Estimates, from a fitted model

For each compound: ML-estimated C11 [GPa]; ML-estimated thermal conductivity [W/(m K)]
Fe$_{0.76}$Ni$_{0.24}$ (Fm$\bar{3}$m): 156 64
Co$_3$Mn$_3$N$_5$: 249 14.2
Ti3Sb7 (Im-3m): 164 3.75
Pd$_{0.98}$Au$_{0.02}$: 232 67
Be$_{0.088}$Al$_{0.8}$Co$_{6.32}$W$_{0.792}$: 268 19.8
La$_2$Fe$_3$Si$_3$O$_{12}$: 193 2.26
PbMg0.19Nb0.81O3: 153 1.22
TaAg (Pm$\bar{3}$m): 220 40.0
Nb0.9Zr0.1Si2 (P6222): 359 22.9
Cd2CuO4: 188 3.56
NaIn$_3$I$_4$O$_6$: 76 1.44
TlZnF3: 127 1.75
Cd$_3$Ag$_2$Se$_4$: 72 0.88
CoC$_2$: 440 37.2
Dy$_3$Fe$_3$Al$_2$Ge: 150 2.49
NbAsCr: 263 6.2